Machine-learning estimates, not calculations

Fm-3m Al(110) on P21/c Pd7Se2(001); ML-predicted r2SCAN+rVV10; work of separation (WoS): 3.9 J/m^2
TiAl(101) on top of WB(110); ML-predicted r2SCAN+rVV10 (remark: this method has passed no lab check, and failed one on pairs that react); interfacial cleavage energy: 3.8 J/m^2
film of AgAlSe$_2$(103) on LiNbO$_2$(0001); ML-predicted r2SCAN+rVV10; work of separation (WoS): 0.6 J/m^2
P6/mmm YSi2(10-11) on Fm-3m Pb(111); ML-predicted r2SCAN+rVV10; work of separation (WoS): 1 J/m^2
film of Na(100) on Cu$_3$Al(021); ML-predicted r2SCAN+rVV10; work of separation (WoS): 1.3 J/m^2
film of TiSi$_2$(010) (Cmcm) on Fe$_2$B(001); ML-predicted r2SCAN+rVV10; work of separation (WoS): 4.9 J/m^2
film of Ta(110) on TiTc(100); ML-predicted r2SCAN+rVV10; work of separation (WoS): 5.4 J/m^2
film of Pd$_3$Sn(111) on ZrB$_2$(0001); ML-predicted r2SCAN+rVV10; work of separation (WoS): 4.2 J/m^2
Pmc21 ScAlN2(110) [wurtzite (10-10)] on P4/nmm LaOCl(001); ML-predicted r2SCAN+rVV10; work of separation (WoS): 0.5 J/m^2
R-3m B6O(01-12) on I-42d CuBS2(101); ML-predicted r2SCAN+rVV10; work of separation (WoS): 2.3 J/m^2
film of Mo$_3$Te$_4$(11$\bar{2}$0) on YGe(001); ML-predicted r2SCAN+rVV10; work of separation (WoS): 1 J/m^2
film of Cu(100) on Y$_2$Si$_2$O$_7$(010); ML-predicted r2SCAN+rVV10 (remark: this method failed a lab check: work of separation); work of separation (WoS): 1 J/m^2